Estimates for ideal, clean interfaces

{"compound": "ThCl4(101)/KCl(100) stack", "method": "ML-r2SCAN+rVV10", "work of separation [J/m²]": 0.2}
{"compound": "rhombohedral CuAlO2(01-12)/LaOF(001) stack", "method": "ML-r2SCAN+rVV10", "work of separation [J/m²]": 1.1}
{"compound": "Im-3m Mo(100) on Cmcm KCuO2(010)", "method": "ML-r2SCAN+rVV10", "remark": "this method failed a lab check: work of separation", "work of separation [J/m²]": 0.3}
{"compound": "Fd-3m Ge(100) on Cmc21 Rb2Se3(010)", "method": "ML-r2SCAN+rVV10", "work of separation [J/m²]": 0.8}
{"compound": "Pm-3n Mo3Ga(110) on P42/mnm TaO2(100)", "method": "ML-r2SCAN+rVV10", "work of separation [J/m²]": 2.4}
{"compound": "BaMoO3(100)/Pt3Te4(0001) stack", "method": "ML-r2SCAN+rVV10", "work of separation [J/m²]": 1}
{"compound": "I4/mcm Mo5Si3(110) on Fm-3m SrCl2(111)", "method": "ML-r2SCAN+rVV10", "remark": "this method failed a lab check: work of separation", "work of separation [J/m²]": 0.7}
{"compound": "R-3m RbTmS2(10-11) on F-43m Li2AgSb(110)", "method": "ML-r2SCAN+rVV10", "work of separation [J/m²]": 0.7}